A fitted model's guesses for materials that may not exist

Calculations on the cubic Lu₂MgTe₄ (211) surface (Fd3̄m, #227) (from the bulk band edges) with ML-r2SCAN+rVV10 yield an ionization energy of 5.6 eV. With ML-r2SCAN with HSE06 band edges, we obtain for a F substitutional on O (F_O) in monoclinic LiC₂O₂ (C2/m, #12) (remark: further charges may be stable) a donor level (+1/0) above Ev of 1.7 eV. With ML-HSE, we obtain for Cd2CuNiO4 (Pnnm) a predicted band gap of 2.0 eV. Calculations on Y₆WO₁₂(011̄2) (R3̄)/CuInS₂(110) (I4̄2d), fit 2 with ML-r2SCAN+rVV10 (remark: this method failed a lab check) yield an ideal work of separation (W_sep) of 1.1 J/m2. With ML-r2SCAN+rVV10, we obtain for tetragonal TaRh₄P₂ (P4₂/mnm, #136) a shear modulus μ of 81 GPa. Calculations on Pb on the B site (Pb_B) in monoclinic PbZn(BO₃)₂ (P2₁/c, #14) with ML-r2SCAN with HSE06 band edges (remark: further charges may be stable) yield an acceptor level (0/-1) above Ev of 1.9 eV. With ML-r²SCAN, we obtain for tetragonal SrZn₂In₃Sn₂ (I4̄2m, #121) a predicted band gap of 0.0 eV. With ML-r2SCAN+rVV10 with HSE06 band edges, we obtain for the interface between Mo(110) and corundum-type In₂O₃(011̄2) an n-type barrier height of -0.6 eV. With ML-r2SCAN+rVV10, we obtain for Ca4HfTiZnSe9 (P-1) an effective mass of holes of 0.7 m_0. With ML-HSE06 + spin-orbit coupling, we obtain for the junction between In₀.₀₆₂₅Al₀.₁₈₇₅Ga₀.₇₅As and In₀.₃₁₂₅Ga₀.₆₈₇₅As₀.₉₃₇₅Sb₀.₀₆₂₅ on InP(001) (remark: this method failed a lab check) a valence band step from In₀.₃₁₂₅Ga₀.₆₈₇₅As₀.₉₃₇₅Sb₀.₀₆₂₅ to In₀.₀₆₂₅Al₀.₁₈₇₅Ga₀.₇₅As of -0.1 eV. With ML-r²SCAN, we obtain for non-crystalline Fe₅Si₆₀H₃₅ (2.160 g/cm3) (remark: a learned potential made the glass) a static dielectric constant ε0 of 14. Calculations on a-Nb₀.₇Si₀.₃S₂.₃₅/4H-SiC with ML-r2SCAN with hybrid band edges (remark: a learned potential made the glass; this method failed a lab check) yield a conduction band step from 4H-SiC to Nb₀.₇Si₀.₃S₂.₃₅ of 0.6 eV. With ML-r2SCAN+rVV10, we obtain for orthorhombic Bi₂GeS₅ (Pbca, #61) an electron band mass of 0.5 m_0. With ML-r²SCAN, we obtain for tetragonal Ca₂IrZn₃Al₄ (P4̄m2, #115) an E_form of -0.4 eV/atom. Calculations on the junction between CdₓMg₁₋ₓS (x = 0.0625) and InAs on GaAs(001) with ML-HSE06 + spin-orbit coupling (remark: this method failed a lab check) yield a valence band step from InAs to Cd₀.₀₆₂₅Mg₀.₉₃₇₅S of -2.5 eV. Calculations on tetragonal Na₅Te₃ (I4/m, #87) with ML-r²SCAN yield an E_form of -1.0 eV/atom.